Surrogate-model predictions

formula, symmetry, system, functional, result
monoclinic HfO2, P2_1/c, N at an interstitial site paired with an In-on-Hf substitution, estimated HSE06, binding energy of the complex (positive = bound) for neutral defects 2.53 eV
CuAu-type In0.5Ga0.5As, -, "Mg-on-In substitution paired with a Ge-on-In substitution, compositionally ordered alloy", ML-HSE06, binding energy of the complex (positive = bound) for Fermi energy at the conduction band edge 0.25 eV